These calculated values have been blurred a little, so none is exact

## cubic Sc2O3 (Ia-3), complex of nitrogen in place of one oxygen atom and silicon at a scandium site
approximate HSE06 results
transition level above valence band (+3/+2): 1.04 eV

## α-Al2O3, complex of Si on the Al site and a H atom at an interstitial site
approximate HSE06 results
remark: Si_Al–H_i(-2) has rearranged away from the named sites
E(-1/-2) − E_VBM: 6.3 eV

## wurtzite GaN, Ca on the Ga site next to Li in place of one Ga atom
approximate HSE06 results
remark: the host may rearrange around Ca_Ga–Li_Ga(0)
ε(0/-2) referenced to the valence band edge: 1.48 eV

## m-ZrO2, nearest-neighbor pair of strontium in place of one zirconium atom and an Al_Zr substitution
approximate HSE06 results
remark: the host may rearrange around Al_Zr–Sr_Zr(-1)
-1/-3 charge-state transition energy above the VBM: 1.99 eV